Machine-learning estimates, not calculations

ε-GaSe (0001) on an ilmenite-type CaSnO₃ (0001) substrate was studied in surrogate r²SCAN+rVV10, where its work of separation W_sep equals 0.35 J m-2.
Within surrogate r²SCAN+rVV10, an Al (001) coating on X1 oxyorthosilicate-type La₂SiO₅ (100) (remark: this method failed a lab check: a work of adhesion's change between two substrates) is found to have a work of separation W_sep of 0.92 J m-2.